Surrogate-model predictions

crystalline InGaZnO4, with Ga and Zn ordered in rows, diffusing Se interstitials in charge state +2
functional: estimated r2SCAN
long-range migration barrier: 1.16 eV

SiC, Cd substituting C and migrating via a C vacancy in the +2 charge state, 3C
functional: ML-predicted r2SCAN
migration barrier: 5.59 eV